Surrogate-model predictions

We ran ML-predicted HSE06 hybrid DFT on Cu on C's site next to In on Si's site in 4H-SiC (space group P63mc) and found that its pairing energy (positive if bound) for (Cu_C-In_Si) (q = +1) formed from Cu_C (q = +1) + In_Si (q = 0) is 1.47 eV.